Approximate values from a learned model for materials that may not exist (not calculations)

We ran ML-r²SCAN+rVV10 on bilayer ZnInGaS4 (remark: this method failed a lab check) and found that its work of separation is 0.347 J/m². When ZnI₂ (2L) is calculated with ML-r²SCAN+rVV10 (remark: this method failed a lab check), the work of separation is 0.189 J/m².